CaCu₄As₃ (P4/mmm); ML-r²SCAN; lowest-energy plasmon: 16.0 eV
Lu₁₀Se₃ (R3̄m); ML-r2SCAN+rVV10; ε2 at 0.5 eV excluding the intraband (Drude) term: 48